Estimates for ideal, clean interfaces

estimated r2SCAN+rVV10 predicts that Fm-3m PbSe(100) on R-3m CuAlO2(11-20) has an ideal work of separation (W_sep) of 0.65 J m⁻².
estimated r2SCAN+rVV10 predicts that the tetragonal PbF4(001)/rock-salt MgO(100) interface has an ideal work of separation (W_sep) of 1.1 J m⁻².
estimated r2SCAN+rVV10 gives Im-3m Nb(100) on I4/mmm TiGa3(101) an ideal work of separation (W_sep) of 3.77 J m⁻².
estimated r2SCAN+rVV10 predicts that Mo(110) on V-ended VB2(0001) (aluminium diboride structure) (remark: this method has passed no lab check, and failed one on pairs that react) has a separation work of 6.13 J m⁻².